Calculated results with some random noise added

crystal & space group & case & method & remark & result \\
\hline
baddeleyite-type hafnium(IV) oxide & - & Nb–Al complex (Nb_Hf–Al_Hf) & approximate DFT-HSE06 & - & ε(+/0) − Ev 1.27 eV \\
4H-carborundum & - & P–O complex (P_Si–O_C) & approximate DFT-HSE06 & - & ε(2+/+) − Ev 0.89 eV \\
diamond cubic Si & Fd-3m & Ga on Si's site next to In on Si's site & approximate DFT-HSE06 & - & ε(-/2-) − Ev 1.03 eV \\
ordered Hf0.5Zr0.5O2 & Pc & O–Ta complex (O_i–Ta_Hf), an ordered alloy & approximate DFT-HSE06 & the host may rearrange around Ta_Hf–O_i(-3) & ε(2-/3-) − Ev 4.75 eV \\